{"compound": "film of PdSi on α-Ga2O3(0001)", "method": "ML-r2SCAN", "areal energy density of the interface [J/m^2]": -0.4}
{"compound": "trigonal TlCrTeO6", "space_group": "P-31c, No. 163", "system": "at T = 300 K", "method": "ML-r2SCAN", "isotopically pure lattice thermal conductivity [W/mK]": 10}
{"compound": "TiW2O8", "space_group": "P-3m1", "method": "ML-r2SCAN", "high-frequency dielectric constant": 4.2}
{"compound": "trigonal Ca5Ti6Ag2C2N", "space_group": "P3m1, No. 156", "method": "ML-r2SCAN+rVV10", "predicted VBM–CBM gap [eV]": 0.0}
{"compound": "Li2P3", "space_group": "C2/m", "method": "ML-DD-r2SCANH", "predicted VBM–CBM gap [eV]": 1.6}
{"compound": "orthorhombic Bi2Mo3O12", "space_group": "Pba2, No. 32", "system": "Co interstitial", "method": "an ML model of the study of a defect (r2SCAN, against HSE06's band edges)", "remark": "further charges may be stable", "mid-gap defect formation energy in the most favourable chemical-potential limit [eV]": 0.0}
{"compound": "orthorhombic MgAl2SiP4", "space_group": "Pmc21, No. 26", "method": "ML-r2SCAN", "low-frequency dielectric constant": 10}
{"compound": "amorphous S39As17Se16Te28", "method": "ML-r2SCAN+rVV10", "remark": "a learned potential made the glass", "mass density (ρ) [g/cm^3]": 4.1}
{"compound": "Zn(0001) coating on PbO(001) (litharge type)", "method": "ML-r2SCAN+rVV10", "remark": "this method failed a lab check", "work of separation W_sep [J/m^2]": 0.4}
{"compound": "monoclinic Pu4InSi7", "space_group": "P2, No. 3", "method": "ML-HSE06", "predicted VBM–CBM gap [eV]": 0.0}
{"compound": "Pb2SrO(O2)2", "space_group": "I4/mmm", "method": "ML-r2SCAN", "low-frequency dielectric constant": 27}
{"compound": "orthorhombic SrMg2O3", "space_group": "Immm, No. 71", "method": "ML-HSE06", "low-frequency dielectric constant": 14}
{"compound": "amorphous Al45Si42Sr13 oxynitride with 15% N", "method": "an ML model of a learned potential", "mass density (ρ) [g/cm^3]": 2.9}
{"compound": "orthorhombic Na3AlSb2", "space_group": "Ibam, No. 72", "method": "ML-HSE06", "predicted VBM–CBM gap [eV]": 1.3}
{"compound": "MnSn2I6", "space_group": "P-31m", "method": "ML-r2SCAN and r2SCAN+rVV10", "low-frequency dielectric constant": 20}
{"compound": "Pt", "space_group": "Fm-3m", "system": "dilute Sr solute", "method": "ML-r2SCAN", "solution energy relative to the elemental solute [eV]": -0.4}
{"compound": "In0.8125Al0.1875As0.3125P0.6875/Si0.40625Ge0.59375 heterojunction grown on InP(110)", "method": "ML-HSE06+SOC", "remark": "this method failed a lab check", "conduction-band offset (second layer minus the first layer) [eV]": -0.3}
{"compound": "SrHf0.75Ti0.25O3/KTa0.75Nb0.25O3 on PbHf0.75Sn0.25O3(001)", "method": "an ML model of a dielectric-dependent hybrid+SOC", "remark": "this method failed a lab check", "conduction-band offset (second layer minus the first layer) [eV]": -1.2}
{"compound": "monoclinic RbNbOBr2Cl2", "space_group": "Cc, No. 9", "method": "ML-r2SCAN", "hole effective mass [m0]": 3}
{"compound": "crystalline Os gate on ZrO2", "method": "ML-r2SCAN", "remark": "a learned potential made the glass", "unrelaxed W_ad [J/m^2]": 1.7}
{"compound": "Rb2CdPbF6", "space_group": "C2", "method": "ML-HSE06", "predicted VBM–CBM gap [eV]": 5.2}
{"compound": "LaPt gate on Al2O3", "method": "ML-r2SCAN", "remark": "a learned potential made the glass; this method failed a lab check", "effective metal work function [eV]": 3.4}
{"compound": "Pnma CaZrO3(100) on Fm-3m MgSe(100)", "method": "ML-r2SCAN+rVV10 with HSE06 band edges", "valence-band offset (film minus the substrate) [eV]": -2.5}
{"compound": "Pt5AgP", "space_group": "P4/mmm", "method": "ML-r2SCAN", "shear modulus of elasticity [GPa]": 61}
{"compound": "orthorhombic B4CSe4", "space_group": "Cmc21, No. 36", "system": "Se-site vacancy", "method": "ML-DD-RSH-CAM", "remark": "further charges may be stable", "ε(+/0) − E_v [eV]": 1.0}
{"compound": "hexagonal Sc4Fe2Co7", "space_group": "P-6m2, No. 187", "method": "ML-r2SCAN", "ω_p [eV]": 2.8}
{"compound": "rhombohedral Mn2PdO3", "space_group": "R-3m, No. 166", "method": "ML-r2SCAN", "predicted VBM–CBM gap [eV]": 0.0}
{"compound": "Si0.9375Ge0.0625/Ge heterojunction grown on AlAs0.75P0.25(001)", "method": "ML-HSE06+SOC", "remark": "this method failed a lab check", "conduction-band offset (second layer minus the first layer) [eV]": 0.6}
{"compound": "KTaO3/CaTiO3 heterojunction grown on NaTaO3(001)", "method": "an ML model of a dielectric-dependent hybrid+SOC", "remark": "this method failed a lab check", "conduction-band offset (second layer minus the first layer) [eV]": 0.3}
{"compound": "monolayer ZrSe3 on Ag(110)", "method": "ML-r2SCAN+rVV10", "work per unit area to rigidly separate the interface [J/m^2]": 1.2}
{"compound": "gamma-Bi2WO6", "method": "ML-r2SCAN+U", "incompressibility [GPa]": 68}
{"compound": "monoclinic InSnSiSb", "space_group": "Pc, No. 7", "system": "(010)-oriented surface", "method": "ML-r2SCAN+rVV10", "vacuum work function [eV]": 4.5}